Values estimated by a neural network for materials that may not exist (not simulated directly).

When F$\bar{4}$3m cadmium selenide (110) grown on P$\bar{4}$2$_{1}$m barium triselenide (001) is calculated with ML-r2SCAN+rVV10 (remark: this method failed a lab check), the interface separation energy is 0.43 J m⁻².